Rough figures, taken from calculations and perturbed at random.

The approximate HSE06 with spin–orbit coupling prediction for the VBM of GaAs relative to In0.5Al0.5P of GaAs/In0.5Al0.5P on GaAs(110) is about 0.92 eV.
Note on the interface of AlP0.625As0.375 with Ga0.75In0.25P, (110) orientation, at the in-plane lattice constant of AlP: VBM of AlAs0.375P0.625 relative to In0.25Ga0.75P with approximate HSE06 with spin–orbit coupling is -0.57 eV.
We report the approximate HSE06 with spin–orbit coupling VBM of In0.6875Al0.3125As0.375P0.625 relative to In0.125Al0.1875Ga0.6875As for the interface of In0.6875Al0.3125As0.375P0.625 with In0.125Al0.1875Ga0.6875As, (001) orientation, at the in-plane lattice constant of InP as about -0.56 eV.
Density functional theory with approximate HSE06 with spin–orbit coupling puts the VBM of GaSb relative to Al0.875Ga0.125As0.5Sb0.5 for GaSb/Al0.875Ga0.125As0.5Sb0.5 on GaSb(001) at 0.54 eV.
Applied to the interface of Al0.375Ga0.625P0.5Sb0.5 with Al0.75Ga0.25As0.375Sb0.625, (001) orientation, at the in-plane lattice constant of InP, approximate HSE06 with spin–orbit coupling gives the VBM of Al0.375Ga0.625P0.5Sb0.5 relative to Al0.75Ga0.25As0.375Sb0.625 as -0.04 eV.
